Surrogate-model predictions

compound; theory; remark; result
Pd3Sn(111) [Pm-3m]/strontium titanate (110) [Pm-3m]; ML-r²SCAN+rVV10; this method failed a lab check: work of separation; work of separation per unit area 0.88 J/m2
I4/mcm Zr2Ni(211) on P63/mmc Ti2AlC(0001); ML-r²SCAN+rVV10; -; work of separation per unit area 3.87 J/m2
pentaniobium trisilicide (110) [I4/mcm]/copper diselenide (010) [Pnnm]; ML-r²SCAN+rVV10; -; work of separation per unit area 3.7 J/m2
cerium(111) deposited on Sc-ended aluminium diboride-structured scandium diboride (0001); ML-r²SCAN+rVV10; this method has passed no lab check, and failed one on pairs that react; interface separation energy 2.23 J/m2